Estimates for ideal, clean interfaces

According to ML-estimated r2SCAN+rVV10, hexagonal tantalum diboride (10$\bar{1}$1) on top of 413 MAX phase AlTi$_4$N$_3$(0001) has a work of separation of 4.85 J m⁻².
According to ML-estimated r2SCAN+rVV10, hexagonal niobium gallium carbide (10$\bar{1}$0) on top of CsCl-type thorium monotelluride (110) has a work of separation of 1.74 J m⁻².
At the ML-estimated r2SCAN+rVV10 level, F-43m CdTe(110) on Immm Na2PtO2(001) shows a work of separation of 0.47 J m⁻².
At the ML-estimated r2SCAN+rVV10 level, delafossite PtCoO$_2$(0001) on top of orthorhombic strontium zinc oxide (001) (remark: this method failed a lab check: work of separation) shows a work of separation of 2.72 J m⁻².
According to ML-estimated r2SCAN+rVV10, Al$_3$Sc(111)/rock salt-type potassium bromide (110) (remark: this method failed a lab check: a work of adhesion's change between two substrates) has a work of separation of 0.39 J m⁻².
According to ML-estimated r2SCAN+rVV10, Fm-3m TaC(100) on Pa-3 PdSb2(110) has a work of separation of 1.55 J m⁻².
At the ML-estimated r2SCAN+rVV10 level, hexagonal manganese bismuth (10$\bar{1}$0) on top of CrB-type nickel monoboride (010) shows a work of separation of 1.55 J m⁻².
According to ML-estimated r2SCAN+rVV10, Pnnm PtO2(010) on P-3m1 ZrS2(0001) has a work of separation of 1.05 J m⁻².
At the ML-estimated r2SCAN+rVV10 level, trigonal tantalum hemicarbide (01$\bar{1}$1) on top of fcc silver(100) shows a work of separation of 2.61 J m⁻².
At the ML-estimated r2SCAN+rVV10 level, monoclinic vanadium pentoxide (001) on top of spinel zinc rhodium oxide (100) shows a work of separation of 0.83 J m⁻².
According to ML-estimated r2SCAN+rVV10, rutile iridium oxide (110) on top of tetragonal barium titanate (100) (remark: this method failed a lab check: work of separation) has a work of separation of 2.25 J m⁻².
At the ML-estimated r2SCAN+rVV10 level, rhombohedral PdCoO$_2$(0001) on top of tetragonal copper gallium telluride (110) (remark: this method failed a lab check: work of separation) shows a work of separation of 2.56 J m⁻².
According to ML-estimated r2SCAN+rVV10, Pm-3m Ni3Ge(110) on R-3c Ni3C(01-12) has a work of separation of 4.53 J m⁻².
At the ML-estimated r2SCAN+rVV10 level, tantalum nitride (10$\bar{1}$0) (P$\bar{6}$2m) on top of cubic FeNi$_3$(100) shows a work of separation of 4.49 J m⁻².
At the ML-estimated r2SCAN+rVV10 level, cubic barium magnesium tungstate (111) on top of tetragonal La$_2$Pd$_2$O$_5$(110) shows a work of separation of 2.08 J m⁻².
At the ML-estimated r2SCAN+rVV10 level, anti-ThCr2Si2-type Gd$_2$BiO$_2$(101) on top of trigonal titanium disulfide (0001) (remark: this method failed a lab check: work of separation) shows a work of separation of 1.16 J m⁻².